ML-r2SCAN+rVV10 gives a-Si<sub>0.63</sub>Al<sub>0.37</sub>O<sub>1.58</sub>N<sub>0.16</sub> (remark: a learned potential made the glass) a density of 2.6 g cm⁻³.
ML-r2SCAN+rVV10 gives a-HfO<sub>2</sub>-SiO<sub>2</sub>-Lu<sub>2</sub>O<sub>3</sub>-Al<sub>2</sub>O<sub>3</sub> (molar ratio 48:37.7:8:6.3) (remark: a learned potential made the glass) a density of 6.4 g cm⁻³.
ML-r2SCAN+rVV10 predicts that a-Al<sub>2</sub>O<sub>3</sub>-ZrO<sub>2</sub>-B<sub>2</sub>O<sub>3</sub>-CaO (molar ratio 52.8:30.9:9.8:6.5) (remark: a learned potential made the glass) has a density of 3.6 g cm⁻³.
ML-r2SCAN+rVV10 predicts that a-ZrO<sub>2</sub>-Ta<sub>2</sub>O<sub>5</sub>-P<sub>2</sub>O<sub>5</sub> (molar ratio 67.5:18.5:13.9) (remark: a learned potential made the glass) has a density of 5.4 g cm⁻³.
ML-r2SCAN+rVV10 gives a-SiO<sub>2</sub>-Y<sub>2</sub>O<sub>3</sub>-ZrO<sub>2</sub> (molar ratio 69.3:11.7:19) (remark: a learned potential made the glass) a density of 3.5 g cm⁻³.
ML-r2SCAN+rVV10 gives a-SiO<sub>2</sub>-In<sub>2</sub>O<sub>3</sub>-GeO<sub>2</sub> (molar ratio 68.6:16.3:15.1) (remark: a learned potential made the glass) a density of 3.6 g cm⁻³.
ML-r2SCAN+rVV10 predicts that a-Si<sub>0.7</sub>Mg<sub>0.3</sub>O<sub>0.76</sub>N<sub>0.62</sub> (remark: a learned potential made the glass) has a density of 2.8 g cm⁻³.
ML-r2SCAN+rVV10 predicts that a-TiO<sub>2</sub>-Y<sub>2</sub>O<sub>3</sub> (molar ratio 87:13) (remark: a learned potential made the glass) has a density of 4.3 g cm⁻³.
ML-r2SCAN+rVV10 gives a-P<sub>55</sub>Lu<sub>25</sub>S<sub>20</sub> (remark: a learned potential made the glass) a density of 6.0 g cm⁻³.
ML-r2SCAN+rVV10 gives a-Ga<sub>2</sub>O<sub>3</sub>-SnO<sub>2</sub> (molar ratio 60:40) (remark: a learned potential made the glass) a density of 5.7 g cm⁻³.
ML-r2SCAN+rVV10 predicts that amorphous Al33Ti31La24Ta12 oxide (remark: a learned potential made the glass) has a density of 5.1 g cm⁻³.
ML-r2SCAN+rVV10 gives a-Se<sub>40</sub>Sb<sub>32</sub>Si<sub>28</sub> (remark: a learned potential made the glass) a density of 4.3 g cm⁻³.
ML-r2SCAN+rVV10 predicts that amorphous Zn35Ta33In32 oxide (remark: a learned potential made the glass) has a density of 7.1 g cm⁻³.
ML-r2SCAN+rVV10 gives a-ZrO<sub>2</sub>-SiO<sub>2</sub>-MgO (molar ratio 67:21:12) (remark: a learned potential made the glass) a density of 4.6 g cm⁻³.
ML-r2SCAN+rVV10 predicts that a-Sb<sub>66</sub>Te<sub>20</sub>S<sub>14</sub> (remark: a learned potential made the glass) has a density of 5.7 g cm⁻³.
ML-r2SCAN meta-GGA gives Co<sub>75</sub>B<sub>19</sub>Ni<sub>6</sub> amorphous alloy (remark: a learned potential made the glass) a density of 8.4 g cm⁻³.
ML-r2SCAN+rVV10 gives amorphous Y50Nb28Al12La10 oxide (remark: a learned potential made the glass) a density of 5.1 g cm⁻³.
ML-r2SCAN meta-GGA predicts that Fe<sub>85</sub>Na<sub>15</sub> amorphous alloy (remark: a learned potential made the glass) has a density of 6.1 g cm⁻³.
ML-r2SCAN meta-GGA predicts that Mo<sub>59</sub>Co<sub>41</sub> amorphous alloy (remark: a learned potential made the glass) has a density of 9.8 g cm⁻³.
ML-r2SCAN+rVV10 gives amorphous Na61Sn39 oxide (remark: a learned potential made the glass) a density of 4.6 g cm⁻³.
ML-r2SCAN+rVV10 predicts that a-Al<sub>2</sub>O<sub>3</sub>-Y<sub>2</sub>O<sub>3</sub>-ZrO<sub>2</sub>-La<sub>2</sub>O<sub>3</sub> (molar ratio 47.8:21.2:23:8) (remark: a learned potential made the glass) has a density of 4.4 g cm⁻³.
ML-r2SCAN+rVV10 predicts that a-Hf<sub>0.8</sub>Si<sub>0.2</sub>O<sub>1.22</sub>N<sub>0.52</sub> (remark: a learned potential made the glass) has a density of 8.5 g cm⁻³.
ML-r2SCAN+rVV10 predicts that a-ZnO-In<sub>2</sub>O<sub>3</sub>-ZrO<sub>2</sub>-Ga<sub>2</sub>O<sub>3</sub> (molar ratio 75:9.1:11.4:4.5) (remark: a learned potential made the glass) has a density of 5.8 g cm⁻³.
ML-r2SCAN+rVV10 predicts that amorphous Ba40Si38Ga22 oxide (remark: a learned potential made the glass) has a density of 4.3 g cm⁻³.
ML-r2SCAN+rVV10 gives a-Te<sub>66</sub>Se<sub>20</sub>Ge<sub>14</sub> (remark: a learned potential made the glass) a density of 5.3 g cm⁻³.
ML-r2SCAN+rVV10 predicts that a-Se<sub>54</sub>Sb<sub>33</sub>In<sub>13</sub> (remark: a learned potential made the glass) has a density of 5.5 g cm⁻³.
ML-r2SCAN meta-GGA gives Cr<sub>79</sub>B<sub>12</sub>Ta<sub>9</sub> amorphous alloy (remark: a learned potential made the glass) a density of 7.9 g cm⁻³.
ML-r2SCAN+rVV10 predicts that amorphous Cu79Ge15La6 oxide (remark: a learned potential made the glass) has a density of 5.5 g cm⁻³.
ML-r2SCAN+rVV10 gives a-ZrO<sub>2</sub>-TiO<sub>2</sub>-Nb<sub>2</sub>O<sub>5</sub> (molar ratio 51.3:44:4.7) (remark: a learned potential made the glass) a density of 4.8 g cm⁻³.
ML-r2SCAN+rVV10 gives a-Te<sub>54</sub>Se<sub>25</sub>Sb<sub>21</sub> (remark: a learned potential made the glass) a density of 5.6 g cm⁻³.
ML-r2SCAN+rVV10 predicts that a-Te<sub>54</sub>La<sub>40</sub>S<sub>6</sub> (remark: a learned potential made the glass) has a density of 5.9 g cm⁻³.
ML-r2SCAN+rVV10 gives a-Al<sub>0.46</sub>Ti<sub>0.4</sub>La<sub>0.14</sub>O<sub>0.9</sub>N<sub>0.53</sub> (remark: a learned potential made the glass) a density of 4.2 g cm⁻³.